RuO4 (P-43n), interstitial H by an ML model of the study of a defect (r2SCAN+rVV10, against HSE06's band edges) (remark: further charges may be stable) → defect formation energy for a midgap Fermi level, minimized over the allowed atomic chemical potentials 0.49 eV
B₂GeO₁₂Sc₂Zr₂ (C2) by ML-HSE06 → predicted band-gap energy 5.62 eV
Mg₃N₈W₂Zn₃ (R32) by ML-r2SCAN → ε(0) 10.3
MnRhTe₂Zr₂ (P4̄m2) by ML-r2SCAN+rVV10 → G-modulus 69 GPa
Br₂I₆In₂ScY (Cmm2) by ML-r2SCAN+rVV10 → incompressibility 13.4 GPa
F₆MnSn (R3̄) by ML-r2SCAN+U → G-modulus 20.2 GPa
Ga₃O₁₄PSi₂Sr₃ (P321), (101̄0) surface, from the bulk band edges by ML-r2SCAN → E_vac − E_VBM 7.32 eV
tetragonal TaRu(110) contact to pyrochlore La₂Sn₂O₇(100) by ML-r2SCAN+rVV10 with HSE06 band edges (remark: this method failed a lab check) → E_c − E_F at the interface 0.37 eV
β-Ga₂O₃/β-AlGaO₃ heterojunction (substrate: β-Ga₂O₃(001)) by an ML model of a dielectric-dependent hybrid with spin–orbit coupling (remark: this method failed a lab check) → E_c(β-AlGaO₃) - E_c(β-Ga₂O₃) 0.90 eV
GaP/Al0.625Ga0.375Sb on GaSb(001) by ML-HSE06 with spin–orbit coupling (remark: this method failed a lab check) → E_c(Al₀.₆₂₅Ga₀.₃₇₅Sb) - E_c(GaP) 1.08 eV
TiPt8 on InGaAs2(001) by ML-r2SCAN with HSE06 band edges (remark: this method failed a lab check) → E_c − E_F at the interface 0.03 eV
LuO₄Ti (I4₁/a) by ML-r2SCAN → ΔH_f -3.31 eV per atom